Estimates, from a fitted model

For each compound: ML-estimated melting point [K]; ML-estimated enthalpy of formation ΔH_f [eV/atom]
Cu1 I1 In2 S3 [F-43m]: 1113, -0.64
SnI3: 408, -0.42
Br6 Cs3 Pr1: 1035, -2.18
P15 Rb1: 742, -0.11
ZrI4: 707, -1.01
In9 Ir8 Pr26: 1183, -0.61
BaNbI7: 741, -0.99
Cr0.94V0.06: 1960, 0.06
Au1 Pd2: 1595, -0.05
Nb3S4Si4: 1738, -0.93
B1 Gd1 Rh4: 1935, -0.60
Na3Bi2: 784, -0.42
Rb0.4Cs0.6I: 842, -1.77
Bi2 Lu1: 1243, -0.56
Fe1 Zn1: 1308, -0.04
Pr26Sn9Ru8: 1246, -0.59
Ni2 S1: 1208, -0.37
Ag4 Ba2 Br5 Cl6 Cs3: 749, -1.74
YRu: 1854, -0.36
Mo1 O6 Sr3: 2267, -2.85
Ag0.74Ge0.26: 905, 0.03
Co1 In2 Te4: 1000, -0.33
Cu1 Sr1: 877, -0.06
Li1 O2 Sm1: 1987, -3.16